# Approximate values from a learned model (not calculations)

## Ta3S2Ru (Imma)
ML-r2SCAN results
interband ε2 (1.5 eV): 26.8

## ZrAuZn4 (P6/mmm)
ML-r2SCAN results
interband ε2 (1.5 eV): 19.4